# Values estimated by a neural network (not calculations)

Bi2Nb2O (I4/mmm) by ML-r²SCAN+rVV10 → formation enthalpy -0.78 eV/atom
CdCu2GeTe3Se (Cm) by ML-r²SCAN+rVV10 → r2SCAN-BTE orientationally averaged lattice thermal conductivity at 300 K in the isotopically pure limit 4.2 W/m-K
TaTi3Mg8CO7N4 (P63mc), neutral O vacancy, μ_O at the O-rich limit by ML-r2SCAN → E_form 6.22 eV
PdRuVMg (F-43m) by ML-r2SCAN → bare plasma frequency ωpl 3.35 eV